The (112̄0) facet of Ga₂SbAs₃ in P3̄m1 was studied in ML-RPBE, where its ΔE_H (RPBE) equals 0.12 eV. The (210) facet of gold (Au) was studied in ML-RPBE, where its ΔE_S (RPBE) equals 0.02 eV. The (101̄4) facet of Hf-Fe compound Hf₆Fe₇ in R3̄m was studied in ML-r2SCAN, where its energy of hydrogen adsorption with the regularized-restored SCAN (r²SCAN) functional equals -1.03 eV. The (221) facet of Ti-Fe-W compound TiFe₂W in Cmm2 was studied in an ML model of the study of adsorption in HSE06 (starting from r2SCAN's structures), where its adsorption energy E_ads of OH calculated with the HSE06 hybrid functional equals -1.83 eV. The (111̄) facet of Rh₅Te₈ (rhodium telluride) in C2/m was studied in ML-r2SCAN, where its DFT-r2SCAN OH adsorption energy equals 0.58 eV. The (001) surface of Fe2NbC in C2/m was studied in ML-r2SCAN, where its DFT-r2SCAN HCOO adsorption energy equals -2.58 eV. The (101̄0) facet of Ca-Ag-Al compound CaAg₂Al₃ in P6/mmm was studied in ML-RPBE, where its HCOO adsorption energy using the revised PBE functional of Hammer, Hansen and Nørskov equals -2.67 eV. Within an ML model of the study of adsorption in HSE06 (starting from r2SCAN's structures), the (010) surface of Ag2CdGeSe4 in Pmn21 is found to have an adsorption energy E_ads of CO calculated with the HSE06 hybrid functional of -0.14 eV. The (001) surface of KW5MoAsV7 in P1 was studied in an ML model of the study of adsorption in HSE06+D4 (starting from r2SCAN's structures), where its fluorine adsorption energy E_ads at the HSE06-D4 level equals -1.39 eV. Within ML-r2SCAN, the (231) facet of La₂PuO₅ (lanthanum plutonium oxide) in I4/m is found to have an energy of hydrogen adsorption with the regularized-restored SCAN (r²SCAN) functional of -0.27 eV. Within ML-RPBE, the (012) facet of Mg-Ag-Zn compound Mg₃AgZn in Pmmn is found to have a ΔE_H (RPBE) of -0.02 eV. The (224̄1) facet of MoCrGaC (molybdenum chromium gallium carbide) in P6̄m2 was studied in ML-r2SCAN, where its energy of sulfur adsorption with the regularized-restored SCAN (r²SCAN) functional equals -2.05 eV.